# Machine-learning estimates for materials that may not exist (not first-principles results)

C12H28O4As2PtS4 (P-1) by ML-HSE06 → predicted band gap 3.59 eV
AsC4I3O3F4 (P-1) by ML-HSE06 → predicted band gap 3.34 eV
C5H13KN2O9As2 (P21, no. 4) by ML-HSE06 → predicted band gap 6.17 eV
MnCuTlTe2 (Cc, no. 9) by ML-HSE06 → predicted band gap 1.56 eV
CsFrGa2O4 (Pbca) by ML-HSE06 → predicted band gap 4.66 eV
Am2KF8 (C2/m, no. 12) by ML-HSE06 → predicted band gap 0.00 eV
ScYNa2Cs2Sb2S8 (P2/c, no. 13) by ML-HSE06 → predicted band gap 2.10 eV
CdAgTeBr (P3m1, no. 156) by ML-QSGW → predicted band gap 2.47 eV
BaYAuSe2S (Cmcm) by ML-HSE06 → predicted band gap 2.08 eV
SrSeO4 (Pnma, no. 62) by ML-HSE06 → predicted band gap 6.02 eV
Sc2MnMg2O6 (C2/m, no. 12) by ML-HSE06 → predicted band gap 4.04 eV
Nb2Ti2Y4O15 (Imm2, no. 44) by ML-HSE06 → predicted band gap 4.07 eV
CdLu2Se4 (Pnma, no. 62) by ML-HSE06 → predicted band gap 2.53 eV
ZrTl2Br5F (I4mm, no. 107) by ML-DD-r²SCANH with spin-orbit coupling → predicted band gap 4.25 eV
BiThSb (I4/mmm, no. 139) by ML-HSE06 → predicted band gap 0.00 eV
(NH4)2Fe3(SO4)3(OH)2·2H2O (Cmc21, no. 36) by ML-HSE06 → predicted band gap 3.84 eV